Neural-network predictions:

We ran ML-DFT (r2SCAN) on Dy2MgCu2 in P4/mbm, tetragonal and found that its imaginary part of the interband dielectric function at 0.75 eV is 52.

We ran ML-DFT (r2SCAN) on YIn2CrS6 in R3, rhombohedral and found that its in-plane electron effective mass m*ab is 1.98 mₑ.

When Zn3SeS2 in Fdd2, orthorhombic is calculated with ML-r²SCAN+rVV10, the ∂Eg/∂p is 63 meV/GPa.

We ran ML-r²SCAN+rVV10 shifted to the HSE06 gap on Si13H21NaO4 in P-1 and found that its linear absorption coefficient (direct transitions, 589 nm) is 0.0 per μm.

We ran ML-r²SCAN+rVV10 on AgBSe2 in C2/m, monoclinic and found that its elastic constant C44 is 8.1 GPa.

When Nb6AuBi in Pmma is calculated with ML-DFT (r2SCAN), the light transmittance τv of a 10 nm layer is 16.6 %.

When Pm-3n Nb3Pt(110) on Aea2 Si2CN4(100) is calculated with ML-r²SCAN+rVV10 with HSE06 band edges (remark: this method failed a lab check), the hole Schottky barrier is 2.97 eV.

We ran ML-DFT (r2SCAN) on La7Ga12B7S7O31 in P4mm and found that its hole mass parallel to the c-axis is 5.9 mₑ.